At the ML-r2SCAN level, the (40-1) surface plane of monoclinic HfNi3Ga2 [C2/m] shows an adsorption energy of S by r2SCAN of -2.62 eV.

According to an ML model of the study of adsorption in HSE06+D4 (starting from r2SCAN's structures), the (110) surface plane of orthorhombic NiSc2O4 [Imma] has an adsorption energy of OH by HSE06+D4 of 0.54 eV.

At the ML-r2SCAN level, the (30-31) surface plane of hexagonal GeW2S6 [P-6m2] shows an adsorption energy of H by r2SCAN of -0.68 eV.

According to ML-RPBE, the (130) surface plane of orthorhombic Ta3GeN [Cmcm] has an adsorption energy of H by RPBE of -0.65 eV.

According to ML-RPBE, the (010) surface plane of orthorhombic PdGeSb [Pbca] has an adsorption energy of OH by RPBE of 0.07 eV.

At the ML model of the study of adsorption in HSE06+D4 (starting from r2SCAN's structures) level, the (211) surface plane of tetragonal BaSrZn2Si2 [I4_1md] shows an adsorption energy of CO by HSE06+D4 of -1.20 eV.

At the ML model of the study of adsorption in HSE06 (starting from r2SCAN's structures) level, the (01-11) surface plane of trigonal Ni4Ta2O9 [P-3c1] shows an adsorption energy of H by HSE06 of 0.01 eV.

According to ML-RPBE, the (010) surface plane of orthorhombic In2Ga3As5 [Pmn2_1] has an adsorption energy of C by RPBE of 4.42 eV.